{"formula": "HgKAsS3(001) surface", "sg": "Cmce, #64", "case": "from the bulk band edges", "xc": "ML-r2SCAN+rVV10", "IP [eV]": 5.21}
{"formula": "ZnSiSbP(111) surface", "sg": "Cc, #9", "case": "from the bulk band edges", "xc": "ML-r2SCAN+rVV10", "IP [eV]": 4.95}
{"formula": "Al2SnS4", "sg": "C2/m", "case": "(110) surface, from the bulk band edges", "xc": "ML-r2SCAN", "IP [eV]": 5.12}
{"formula": "magnesium orthotitanate(010) surface", "sg": "Fddd, #70", "case": "from the bulk band edges", "xc": "ML-r2SCAN", "IP [eV]": 7.84}
{"formula": "BaBe2S3", "sg": "Fdd2", "case": "(010) surface, from the bulk band edges", "xc": "ML-HSE06", "IP [eV]": 5.78}
{"formula": "CdRa2F6(100) surface", "sg": "Cmce, #64", "case": "from the bulk band edges", "xc": "ML-r2SCAN", "IP [eV]": 7.50}
{"formula": "AlIrVTi(100) surface", "sg": "F-43m, #216", "case": "from the bulk band edges", "xc": "ML-HSE06", "IP [eV]": 3.88}
{"formula": "YGeO3", "sg": "Pnma", "case": "(201) surface, from the bulk band edges", "xc": "ML-HSE06", "IP [eV]": 5.93}